ML estimates for possibly hypothetical materials

orthorhombic EuAuSi [Immm] by ML-DFT-r2SCAN => predicted E_gap 0.0 eV